# Predictions of a model fitted to DFT for possibly hypothetical materials (not calculations)

PtSr₈(110) (I4/mmm) / ML-DFT (r2SCAN) / surface energy 0.35 J/m²
Pd₃Sc₂Sm₃(303̄4) (P6₃/mcm) / ML-DFT (r2SCAN) / surface energy 1.10 J/m²
In₂HgO₄(102) (I4̄) / ML-r2SCAN+rVV10 / surface energy 1.00 J/m²
Co₉ReTa₂(011̄2) (R3̄m) / ML-DFT (r2SCAN) / surface energy 2.71 J/m²
Cs2LaPuSe4 (P2/m), (10-3) surface / ML-r2SCAN+rVV10 / surface energy 0.47 J/m²
ZnHf4Se8 (P3m1), (10-11) surface / ML-r2SCAN+rVV10 / surface energy 0.53 J/m²
LaMgAgSi2 (I-4m2), (001) surface / ML-DFT (r2SCAN) / surface energy 1.18 J/m²
AgCaAs₂(110) (Pnma) / ML-DFT (r2SCAN) / surface energy 0.60 J/m²
Sr₂Li₂Se₃(011̄5) (R3̄m) / ML-r2SCAN+rVV10 / surface energy 0.51 J/m²
Ag₄Cu₅(001) (I4/mmm) / ML-DFT (r2SCAN) / surface energy 1.11 J/m²
In3ScO6 (Ia-3), (110) surface / ML-DFT (r2SCAN) / surface energy 1.25 J/m²
Pt₁₃B₂(010) (P1̄) / ML-DFT (r2SCAN) / surface energy 1.70 J/m²